| Compound | Theory | Remark | φBn [eV] |
|---|---|---|---|
| 1L-SnSe contacted by HfSiS | ML-r²SCAN+rVV10 with HSE06 band edges | this method failed a lab check | 1.30 |
| 1L-HfSe2 contacted by 1T-TaS2 | ML-r²SCAN+rVV10 with HSE06 band edges | this method failed a lab check | 0.46 |
| 1L-PtTe2 contacted by Pt3Sn(111) | ML-r²SCAN+rVV10 with HSE06 band edges | this method failed a lab check | 0.86 |
| 1L-ZrS3 contacted by Pt3Sn(111) | ML-r²SCAN+rVV10 with HSE06 band edges | this method failed a lab check | 0.22 |
| monolayer BiOI on Ga(010) | ML-r²SCAN+rVV10 with HSE06 band edges | this method failed a lab check | -0.36 |
| 1L-phosphorene contacted by V(110) | ML-r²SCAN+rVV10 with HSE06 band edges | this method failed a lab check | 0.71 |
| 1L-BiOBr contacted by IrTe2 | ML-r²SCAN+rVV10 with HSE06 band edges | this method failed a lab check | 0.17 |
| 1L-MoTe2 contacted by Pb(100) | ML-r²SCAN+rVV10 with HSE06 band edges | this method failed a lab check | 0.47 |
| 1L-SnSe2 contacted by In(101) | ML-r²SCAN+rVV10 with HSE06 band edges | this method failed a lab check | 0.03 |
| 1L-ZrSe2 contacted by Ta(110) | ML-r²SCAN+rVV10 with HSE06 band edges | this method failed a lab check | 0.41 |
| 1L-WSi2N4 contacted by Cr(110) | ML-r²SCAN+rVV10 with HSE06 band edges | this method failed a lab check | 0.43 |
| 1L-PtSe2 contacted by HfTe2 | ML-r²SCAN+rVV10 with HSE06 band edges | this method failed a lab check | 0.80 |
| 1L-h-BN contacted by Bi(01-12) | ML-r²SCAN+rVV10 with HSE06 band edges | this method failed a lab check | 2.90 |
| 1L-SnSe contacted by Pt(110) | ML-r²SCAN+rVV10 with HSE06 band edges | this method failed a lab check | 0.68 |
| 1L-GaS contacted by Ag(111) | ML-r²SCAN+rVV10 with HSE06 band edges | this method failed a lab check | 0.46 |
| 1L-MoSi2N4 contacted by Cr(110) | ML-r²SCAN+rVV10 with HSE06 band edges | this method failed a lab check | 0.02 |
| 1L-GaS contacted by ZrSiTe | ML-r²SCAN+rVV10 with HSE06 band edges | this method failed a lab check | 1.33 |
| monolayer PdSe2 on PtTe2 | ML-r²SCAN+rVV10 with HSE06 band edges | this method failed a lab check | 0.77 |
| monolayer PbI2 on ZrN(100) | ML-r²SCAN+rVV10 with HSE06 band edges | this method failed a lab check | 0.45 |
| 1L-WSe2 contacted by Ag(111) | ML-r²SCAN+rVV10 with HSE06 band edges | this method failed a lab check | 0.53 |
| 1L-BiOCl contacted by Pb(111) | ML-r²SCAN+rVV10 with HSE06 band edges | this method failed a lab check | -0.34 |
| 1L-h-BN contacted by Pd(100) | ML-r²SCAN+rVV10 with HSE06 band edges | this method failed a lab check | 2.88 |
| 1L-PtS2 contacted by HfTe2 | ML-r²SCAN+rVV10 with HSE06 band edges | this method failed a lab check | 0.68 |
| monolayer SnS on Ti(0001) | ML-r²SCAN+rVV10 with HSE06 band edges | this method failed a lab check | 1.06 |